BeCaIr (P4/nmm) was studied in ML-r2SCAN+rVV10, where its C_abs/V of a small sphere in water (400–700 nm) equals 20 μm²/μm³.
BeH5K3 (I4/mcm) was studied in ML-r2SCAN shifted to the HSE06 gap, where its energy at which direct absorption first reaches 1 per micrometre equals 5.2 eV.
AsF5 (P63/mmc) was studied in ML-r2SCAN+rVV10, where its energy separation between the two highest valence bands equals 0.00 eV.
Within ML-DFT (r2SCAN), SnY (Pnma) is found to have a minimum plasma frequency of 2.0 eV.
Within ML-r2SCAN+U+rVV10 shifted to the HSE06 gap, Br5CsHgK2 (I4/mcm) is found to have a refractive index at 589 nm of 1.9.
Within ML-DFT (r2SCAN), K2Sc2Al2P4O16(OH)2 (P-1) is found to have an electron effective mass m_n* (density of states) of 18 mₑ.
amorphous aluminum lanthanum niobium oxynitride (La/(Al+La+Nb) = 0.29, Nb/(Al+La+Nb) = 0.22, N/(N+O) = 0.17) was studied in ML-r2SCAN+rVV10 (remark: a learned potential made the glass), where its average cation coordination number equals 5.4.
As3LiSi2 (Cc) (at 300 kelvin) was studied in ML-DFT (r2SCAN), where its median lifetime of heat-carrying phonons equals 67 ps.
Within ML-r2SCAN+rVV10, Cs2ReOCl5 (Pnma) is found to have a Poisson's ratio of 0.28.
AgSbSe3 (P21/m) was studied in ML-r2SCAN+rVV10, where its estimated band-gap energy (incl. SOC) equals 0.0 eV.
Nb9Fe8Ge3C3 (Pmmm) was studied in ML-DFT (r2SCAN), where its D_calc equals 8.2 g/cm3.
Ba2GaS5Sc (Cmc21) was studied in ML-DFT (r2SCAN), where its minimum lattice thermal conductivity κ_min equals 0.62 W/(m·K).
MnNb2Te6 (C2/m) was studied in ML-r2SCAN+rVV10, where its logarithmic volume derivative of the magnetic moment equals 0.4.
Within ML-DFT (r2SCAN), ScPd2ZnAl (P3m1) is found to have an ε_2 at 2 eV excluding the intraband (Drude) term of 10.
BGa2Y (P6222) was studied in ML-DFT (r2SCAN), where its T_vis of a 10 nm film equals 18 %.
Ge3Mg8Zn2 (Cmmm) was studied in ML-DFT (r2SCAN), where its ε_2 at 0.75 eV excluding the intraband (Drude) term equals 27.
InGaAs2(100) [zincblende (110)] deposited on BaCeO3(001) was studied in ML-r2SCAN+rVV10 with HSE06 band edges, where its barrier height for electrons going from the substrate to the film equals -0.6 eV.
Te2Zn17 (R-3m) was studied in ML-DFT (r2SCAN), where its ε_2 at 1.25 eV excluding the intraband (Drude) term equals 58.
GaPr (Pm-3m) was studied in ML-DFT (r2SCAN), where its reflectance at 550 nm equals 62 %.
the HfGe2(010)/Bi4Ge3O12(110) contact was studied in ML-r2SCAN+rVV10 with HSE06 band edges (remark: this method failed a lab check), where its Schottky barrier Φ_p equals 3.0 eV.
Ga2Si2Sn4PdPt (P4/mmm) was studied in ML-DFT (r2SCAN), where its absorptive part ε_2 of the complex permittivity for 633 nm light equals 28.
DyGe3Ni (Cmmm) was studied in ML-DFT (r2SCAN), where its bulk resistivity × electron mean free path equals 22 ×10⁻¹⁶ Ω m².
TbMnGe (P4/nmm) was studied in ML-DFT (r2SCAN), where its elastic constant C66 equals 73 GPa.
H20N15O4S (P-1) was studied in ML-r2SCAN+rVV10 shifted to the HSE06 gap, where its energy at which direct absorption first reaches 1 per micrometre equals 4.3 eV.